Q: What does ML-r2SCAN+rVV10 give for C₇H₁₂CdO₅S₃ (space group P1̄, #2)?
A: The electron effective mass is 4 m_e.

Q: What does ML-r2SCAN+rVV10 give for Ca₅Cl₂F₈ (space group R3m, #160)?
A: The electron effective mass is 0.7 m_e.